orthorhombic Sr2MgTiO5 (Ima2) | ML-r2SCAN+U | electronic part of the relative permittivity (εel) 3.99
monoclinic Zn3PCl3 (Pm) | ML-r2SCAN+rVV10 | bulk modulus K 29.9 GPa